At the ML-r²SCAN, from the Fermi surface level, Nb2O3 [P21/m] shows a mean plasma frequency of 1.9 eV.
According to ML-r²SCAN, Sr$_2$MgMn$_3$Ga$_6$Ir [Ibam, no. 72] has a Drude plasma energy ħΩ_p of 2.4 eV.
According to ML-r²SCAN, MgTaFeGa [P4mm, no. 99] has a Drude plasma energy ħΩ_p of 2.7 eV.
According to ML-r²SCAN, VCr$_3$Mn$_2$ [Cm, no. 8] has a Drude plasma energy ħΩ_p of 3.2 eV.